Machine-learning estimates, not calculations

{"formula": "monoclinic HfO2", "sg": "P21/c", "case": "interstitial Cu next to interstitial Cu", "xc": "ML-HSE06 hybrid DFT", "binding energy (positive if they attract) (Cu_i(+1) + Cu_i(+2) → Cu_i–Cu_i(+3)) [eV]": -0.09}
{"formula": "4H-carborundum", "sg": "P63mc, #186", "case": "B(C)-Mg(Si) complex", "xc": "ML-predicted HSE06 hybrid DFT", "binding energy (positive if they attract) (between neutral defects) [eV]": 1.4}
{"formula": "hexagonal boron nitride", "sg": "P63/mmc, #194", "case": "Cr(i) migration, triply positive", "xc": "surrogate r2SCAN meta-GGA", "migration barrier [eV]": 0.92}
{"formula": "bixbyite scandium(III) oxide", "case": "Ga(Sc)-N(i) complex", "xc": "ML-predicted HSE06 hybrid DFT", "binding energy (positive if they attract) (Ga_Sc(0) + N_i(-3) → Ga_Sc–N_i(-3)) [eV]": 0.63}
{"formula": "alpha-quartz silicon dioxide", "sg": "P3221, #154", "case": "S(O)-Sc(Si) complex", "xc": "ML-HSE06 hybrid DFT", "binding energy (positive if they attract) (Fermi level at the conduction band's bottom) [eV]": 0.35}
{"formula": "beta-gallia", "case": "Sr(Ga)-Ga(i) complex", "xc": "ML-HSE06 hybrid DFT", "binding energy (positive if they attract) (Fermi level at the conduction band's bottom) [eV]": 0.74}
{"formula": "wurtzite ZnO", "sg": "P6₃mc", "case": "complex formed by substitutional gallium on the zinc site and substitutional boron on the zinc site", "xc": "estimated HSE06 hybrid DFT", "binding energy (positive if they attract) (between neutral defects) [eV]": -0.47}
{"formula": "β-trisilicon tetranitride", "case": "Cd(Si)-Va(Si) complex", "xc": "ML-estimated HSE06 hybrid DFT", "remark": "shallow levels aren't counted", "transition level above valence band (-2/-3) [eV]": 2.58}